Properties predicted by machine learning for known or invented materials (not calculations):

When Ti$_3$MnCu$_2$S$_8$ (No. 166) is calculated with ML-r²SCAN+D4, the shear elastic modulus is 36.5 GPa. We ran ML-r²SCAN on AlMn$_2$Ba$_{18}$GeP$_6$N$_4$ (No. 2) and found that its shear elastic modulus is 15.8 GPa. When InRh$_2$Y$_2$ (No. 127) is calculated with ML-r²SCAN, the shear elastic modulus is 33.5 GPa. We ran ML-r²SCAN on RuTi$_3$HfY (No. 12) and found that its shear elastic modulus is 48.9 GPa. We ran ML-r²SCAN on BiFeGaMn$_2$N$_2$ (No. 123) and found that its shear elastic modulus is 40.5 GPa. When Sn$_4$NbRbGe (No. 119) is calculated with ML-r²SCAN, the shear elastic modulus is 22.1 GPa. When ZnCuHf$_6$N$_2$ (No. 221) is calculated with ML-GGA-PBEsol, the shear elastic modulus is 93 GPa. We ran ML-r²SCAN on MgTbS$_2$O$_8$ (No. 2) and found that its shear elastic modulus is 42.6 GPa.